Approximate values: calculated results with some random noise added.

Applied to the Na impurity in HCP Co at T = 600 K, approximate r2SCAN meta-GGA gives the grain-boundary segregation free energy ΔG_seg as about -0.7 eV.
The approximate r2SCAN meta-GGA functional places the grain-boundary segregation free energy ΔG_seg for tin in platinum at 700 K at -0.20 eV.
With exchange and correlation described by approximate r2SCAN meta-GGA, the grain-boundary segregation free energy ΔG_seg for Zr in Rh at 550 K is about -0.43 eV.
In the case of Pd in Ag at 450 K, the grain-boundary segregation free energy ΔG_seg from approximate r2SCAN meta-GGA is 0.08 eV.
Going by approximate r2SCAN meta-GGA, the grain-boundary segregation free energy ΔG_seg for oxygen in nickel at 700 K should be -1.30 eV.
Note on bromine in nickel at 500 K: grain-boundary segregation free energy ΔG_seg with approximate r2SCAN meta-GGA is -1.33 eV.
The grain-boundary segregation free energy ΔG_seg for rhenium in platinum at 500 K, according to approximate r2SCAN meta-GGA, is about -0.06 eV.
According to approximate r2SCAN meta-GGA, the grain-boundary segregation free energy ΔG_seg for bismuth in tantalum at 700 K equals -0.74 eV.
This section concerns nitrogen in silver at 400 K, whose grain-boundary segregation free energy ΔG_seg in approximate r2SCAN meta-GGA is -0.5 eV.
The grain-boundary segregation free energy ΔG_seg that approximate r2SCAN meta-GGA assigns to fluorine in aluminum at 800 K is -1.01 eV.
The approximate r2SCAN meta-GGA grain-boundary segregation free energy ΔG_seg for hydrogen in gold at 500 K is about -0.49 eV.
With exchange and correlation described by approximate r2SCAN meta-GGA, the grain-boundary segregation free energy ΔG_seg for Sr in Ni at 700 K is -2.26 eV.
In approximate r2SCAN meta-GGA, the grain-boundary segregation free energy ΔG_seg associated with scandium in ruthenium at 600 K is -0.6 eV.
